Machine-learning estimates for materials that may not exist (not simulated directly)

- Sr0.5Ca0.5TiO3/lead titanate heterojunction, (001) orientation, at the in-plane lattice constant of NaTa0.25Nb0.75O3: an ML model of a dielectric-dependent hybrid with spin–orbit coupling (remark: this method failed a lab check) conduction-band edge of PbTiO3 above that of Sr0.5Ca0.5TiO3 -0.18 eV
- Y0.5Bi0.5InO3/LaScO3 on NdGaO3(001): an ML model of a dielectric-dependent hybrid with spin–orbit coupling (remark: this method failed a lab check) conduction-band edge of LaScO3 above that of Y0.5Bi0.5InO3 1.12 eV
- BiAlO3/YAl0.5Sc0.5O3 heterojunction, (001) orientation, at the in-plane lattice constant of Ba0.5Sr0.5TiO3: an ML model of a dielectric-dependent hybrid with spin–orbit coupling (remark: this method failed a lab check) conduction-band edge of YAl0.5Sc0.5O3 above that of BiAlO3 3.18 eV
- lanthanum scandate/LaAl0.75Lu0.25O3 heterojunction, (001) orientation, at the in-plane lattice constant of SrTiO3: an ML model of a dielectric-dependent hybrid with spin–orbit coupling (remark: this method failed a lab check) conduction-band edge of LaAl0.75Lu0.25O3 above that of LaScO3 -0.04 eV
- β-AlGaO3/β-AlIn0.25Ga0.75O3 heterojunction, (−201) orientation, at the in-plane lattice constant of β-Ga2O3: an ML model of a dielectric-dependent hybrid with spin–orbit coupling (remark: this method failed a lab check) conduction-band edge of β-AlIn0.25Ga0.75O3 above that of β-AlGaO3 -0.18 eV
- KTa0.25Sb0.75O3/Ba0.5Sr0.5Zr0.25Ti0.75O3 on SrSnO3(001): an ML model of a dielectric-dependent hybrid with spin–orbit coupling (remark: this method failed a lab check) conduction-band edge of Ba0.5Sr0.5Zr0.25Ti0.75O3 above that of KTa0.25Sb0.75O3 1.25 eV
- Ba0.5Sr0.5HfO3/barium titanate heterojunction, (001) orientation, at the in-plane lattice constant of LaScO3: an ML model of a dielectric-dependent hybrid with spin–orbit coupling (remark: this method failed a lab check) conduction-band edge of BaTiO3 above that of Ba0.5Sr0.5HfO3 -2.06 eV
- Ba0.5Sr0.5Hf0.75Ti0.25O3/barium stannate heterojunction, (001) orientation, at the in-plane lattice constant of K0.5Ag0.5NbO3: an ML model of a dielectric-dependent hybrid with spin–orbit coupling (remark: this method failed a lab check) conduction-band edge of BaSnO3 above that of Ba0.5Sr0.5Hf0.75Ti0.25O3 -1.39 eV
- KTa0.25Nb0.75O3/Ca0.5Pb0.5Zr0.5Sn0.5O3 heterojunction, (001) orientation, at the in-plane lattice constant of Ba0.5Pb0.5Sn0.5Ti0.5O3: an ML model of a dielectric-dependent hybrid with spin–orbit coupling (remark: this method failed a lab check) conduction-band edge of Ca0.5Pb0.5Zr0.5Sn0.5O3 above that of KTa0.25Nb0.75O3 2.23 eV
- lead metastannate/La0.5Y0.5ScO3 heterojunction, (001) orientation, at the in-plane lattice constant of SrZr0.25Ti0.75O3: an ML model of a dielectric-dependent hybrid with spin–orbit coupling (remark: this method failed a lab check) conduction-band edge of La0.5Y0.5ScO3 above that of PbSnO3 2.69 eV
- β-Al0.75In0.5Ga0.75O3/β-Al0.25In0.25Ga1.5O3 heterojunction, (−201) orientation, at the in-plane lattice constant of β-Ga2O3: an ML model of a dielectric-dependent hybrid with spin–orbit coupling (remark: this method failed a lab check) conduction-band edge of β-Al0.25In0.25Ga1.5O3 above that of β-Al0.75In0.5Ga0.75O3 -0.09 eV
- BaHf0.75Ti0.25O3/Ba0.5Sr0.5Hf0.25Ti0.75O3 on KTa0.5Nb0.5O3(001): an ML model of a dielectric-dependent hybrid with spin–orbit coupling (remark: this method failed a lab check) conduction-band edge of Ba0.5Sr0.5Hf0.25Ti0.75O3 above that of BaHf0.75Ti0.25O3 -0.70 eV
- La0.5Bi0.5Ga0.5Y0.5O3/strontium hafnate heterojunction, (001) orientation, at the in-plane lattice constant of SrHf0.75Ti0.25O3: an ML model of a dielectric-dependent hybrid with spin–orbit coupling (remark: this method failed a lab check) conduction-band edge of SrHfO3 above that of La0.5Bi0.5Ga0.5Y0.5O3 1.40 eV
- Sr0.5Pb0.5SnO3/Ca0.5Pb0.5SnO3 heterojunction, (001) orientation, at the in-plane lattice constant of SrTiO3: an ML model of a dielectric-dependent hybrid with spin–orbit coupling (remark: this method failed a lab check) conduction-band edge of Ca0.5Pb0.5SnO3 above that of Sr0.5Pb0.5SnO3 0.24 eV
- YScO3/NaNbO3 on Ba0.5Sr0.5HfO3(001): an ML model of a dielectric-dependent hybrid with spin–orbit coupling (remark: this method failed a lab check) conduction-band edge of NaNbO3 above that of YScO3 -3.05 eV
- β-Al1.25In0.5Ga0.25O3/β-Al0.5In0.25Ga1.25O3 heterojunction, (−201) orientation, at the in-plane lattice constant of β-AlIn0.25Ga0.75O3: an ML model of a dielectric-dependent hybrid with spin–orbit coupling (remark: this method failed a lab check) conduction-band edge of β-Al0.5In0.25Ga1.25O3 above that of β-Al1.25In0.5Ga0.25O3 -0.34 eV